Estimates, from a fitted model

For each compound: ML-estimated modulus of compression [gigapascals]; ML-estimated volume per atom [Å³ per atom]
Ta₀.₄₃W₀.₅₇ (Im3̄m, cubic): 260, 16.68
Ti₂SiC: 179, 12.76
YMg4P12: 60, 19.52
C₄N₄OF₂: 8.5, 13.06
FeGeW: 209, 13.59
Ti₀.₉V₀.₁O₂: 202, 10.71
TiS₂CP: 31.3, 18.06
AgBi₀.₉₅Lu₀.₀₅S₂: 55, 22.9
NdBH₆ (R3̄m, rhombohedral): 46.7, 9.28
Er2Zr2O7: 171, 12.96
Mn₂Pr: 61, 19.41
InNb₄S₈ (P6₃/mmc, hexagonal): 74, 20.0
PdRu₄Sb₁₂: 107, 22.3
Ir₀.₆Rh₀.₄: 317, 13.95
Mo₄O₁₁.₁F₀.₉: 52, 13.40
ReCo₂La₄O₁₁: 146, 12.79
Ba₀.₈Sr₀.₂O: 78, 20.2
Sn₃Fe₂BaAs₂P₄: 68, 21.1
Y3Mg6Au2: 58, 23.2
FCl: 7.7, 20.0
Ru₂VO₆: 235, 10.45
Ba₂LaNi₄O₈: 119, 13.07
AgYGe: 93, 20.4
NbSe: 142, 17.61